Output of a DFT surrogate for possibly hypothetical materials.

ML-HSE06 hybrid DFT predicts that Al2 N4 Sn1 Zn1 in P4̄2m has a predicted bandgap of 2.79 eV.
ML-HSE06 hybrid DFT predicts that Na2HgH4 in I-42m has a predicted bandgap of 3.73 eV.